Calculated results with some random noise added

With approximate r2SCAN, we obtain for mobile interstitial Mo in charge state +1 in 3C-SiC (unpaired electrons: 1) an activation energy for migration (in all three dimensions) of 1.28 eV.
With approximate HSE06, we obtain for La migration by the vacancy mechanism in HfO2 in P21/c (monoclinic, on Hf's site, paired with a vacancy of Hf, charge -5) a diffusion barrier (along [0 0 1]) of 2.8 eV.
With approximate HSE06, we obtain for Al substituting for Ga and Li substituting for Ga side by side in wurtzite GaN a position of the +1/0 level above the VBM of -0.05 eV.
Calculations on In_int^+1 in Si3N4 in P63/m (β-phase) with approximate r2SCAN yield a migration barrier (along [0 0 1]) of 0.31 eV.